# Neural-network predictions for materials that may not exist (not simulated directly)

At the ML-r2SCAN level, the boron phosphide (110)/TaPt2 interface shows an interface energy of 1.86 J/m². According to ML-PBEsol, Pt2MnPd in Fmmm has a phonon-limited resistivity at 300 K of 16.1 μΩ cm. At the ML-r2SCAN+D3 level, a-Ga34Ge37Se29 (remark: a learned potential made the glass) shows a formation energy of -0.30 eV/atom. According to an ML model of the study of a defect (r2SCAN, against HSE06's band edges), H in an interstitial position in ZnBe3Te4 in P-4m2, No. 115 (remark: further charges may be stable) has a defect's formation energy in mid-gap, under the growth that favours it of 1.64 eV. At the ML-r2SCAN level, the (113) surface of Ni6RuCu in P4/mmm shows a work function of 4.89 eV. At the ML-r2SCAN with HSE06's shift level, a-Al0.52Hf0.48OxNy (N/(N+O) = 0.41) (remark: a learned potential made the glass; this method failed a lab check) shows a predicted Tauc gap of 3.84 eV. At the ML-r2SCAN+rVV10 with HSE06 band edges level, bismuth oxychloride monolayer in contact with scandium(0001) (remark: this method failed a lab check) shows an electron barrier of 0.40 eV. According to ML-r2SCAN+rVV10, hafnium disulfide (0001) (P-3m1) grown on niobium gallium carbide (0001) (P63/mmc) (remark: this method failed a lab check) has a work of separation of 2.31 J/m².